- NaF (100) deposited on Fe (110): ML-r2SCAN+rVV10 (remark: this method failed a lab check) W$_{sep}$ 0.58 J/m^2
- K3Zn2P2WS11 (space group C2), at 300 K: ML-r2SCAN isotopically pure κ$_{ph}$ 0.41 W/mK
- Fe₃Ga₃Zn₉CsTe₂₂ (space group Ima2, no. 46): ML-r2SCAN shear modulus G 14.8 GPa
- monoclinic Y$_4$CoIr (space group C2/c): ML-r2SCAN, quasi-harmonic to first order direction-averaged linear expansion coefficient α$_L$(300 K) computed with the r2SCAN functional 10.5 ×10⁻⁶ K⁻¹